Estimates, from a fitted model

Table. ML-estimated band gap [electron volts].
PtGa$_2$Se$_4$ is 1.5
CdAsAgO$_3$ is 2.7
CuMnS$_{0.94}$W$_{0.06}$O is 1.5
Ga$_4$CdAs$_4$S is 1.4
VBa2BiO6 is 2.8
Tl2PtCl5.52Br0.48 is 1.9
HgGa$_2$Te$_4$ [I-4] is 1.3
Ge$_{0.08}$Ca$_{0.92}$S is 3.8
Hg$_4$Sb$_2$I$_3$ is 1.5
NiGa$_4$BaO$_8$ is 3.6
MoCa$_9$N$_6$S$_2$ is 1.9
KLiZnS$_{1.96}$Se$_{0.04}$ is 3.6
Ca2BeP2 is 1.8
Cd0.85Hg0.15Se is 1.1
SnZr$_2$TeSe$_7$ is 0.9
PdMn$_2$Cl$_6$ is 2.7